Estimates, from a fitted model

# ML-estimated thermionic work function [eV]; ML-estimated average atomic volume [Å³/atom]; ML-estimated Young's modulus E [GPa]; ML-estimated energy of formation [eV/atom]; ML-estimated room-temperature thermal conductivity [W/(m K)]
RhTl2EuO4 is 4.32 15.8 80 -1.6 2.16
Al3Ba3K3SbP5 is 2.93 29 47.0 -0.9 1.33
Pd0.85In0.15 is 4.97 15.3 147 -0.29 50.0
Mn0.05V0.95 is 4.26 13.6 113 -0.05 28.4
Ca2S is 2.75 29 48.2 -1.6 27.5
Cu3Te2 is 5.11 19.9 59 -0.13 5.9
B0.2C0.8 is 5.18 6.9 631 0.12 179
CrLaSe is 2.97 23 82 -1.2 2.74
BiHS is 4.57 20 32.1 -0.12 1.48
In3GeAsSe5 is 5.09 27 43.6 -0.51 1.22
Pt0.99Au0.01 is 5.79 15.1 166 0.03 65
Bi2PdGe2O6 is 5.04 15.4 86 -1.4 1.66
La0.72Sr0.28B6 is 2.50 10.3 310 -0.49 59
Ga0.25Al0.75Sb [F-43m] is 4.84 29 76 -0.25 17.3
O3Ta2 [R-3] is 3.84 12.8 220 -2.6 6.8
La0.1Sr0.9B6 is 2.94 10.6 267 -0.47 19.5